Rough figures, taken from calculations and perturbed at random.

According to approximate r2SCAN, the ΔE relative to the closest pair (lowest found, q = -1, d = 4.49 Å) for oxygen-site nitrogen complexed with yttrium-site aluminum in C-type Y2O3 equals about 0.26 eV.
For the ΔE relative to the closest pair (lowest found, q = +1, d = 4.36 Å) for silicon-site vanadium complexed with silicon-site germanium in 4H-SiC (P6_3mc, No. 186), the approximate r2SCAN value is 0.01 eV.
Estimated ΔE relative to the closest pair (lowest found, q = 0, d = 4.5 Å) for oxygen-site fluorine complexed with zirconium-site aluminum in ordered Hf0.5Zr0.5O2 (Pc, No. 7, modeled as an ordered alloy) (approximate r2SCAN): about 0.49 eV.
Within approximate r2SCAN, the ΔE relative to the closest pair (lowest found, q = +1, d = 3.73 Å) for nitrogen-site sulfur complexed with gallium-site aluminum in wurtzite GaN (P6_3mc, No. 186) comes to about -0.10 eV.
Going by approximate r2SCAN, the ΔE relative to the closest pair (lowest found, q = -1, d = 4.36 Å) for N on O's site next to Ti on Hf's site in monoclinic HfO2 (P21/c) should be about 0.39 eV.
The approximate r2SCAN data give the ΔE relative to the closest pair (lowest found, q = +2, d = 5.87 Å) for arsenic-site sulfur complexed with arsenic-site sulfur in CuAu-I ordered In0.5Ga0.5As (modeled as an ordered alloy) as 0.15 eV.
The approximate r2SCAN number for the ΔE relative to the closest pair (lowest found, q = -2, d = 3.74 Å) of C on N's site next to Ca on Ga's site in wurtzite GaN (P63mc) is -1.19 eV.
